{"compound": "MnOSe", "space_group": "Pnma", "method": "ML-HSE06 hybrid DFT", "predicted energy gap [eV]": 0.34}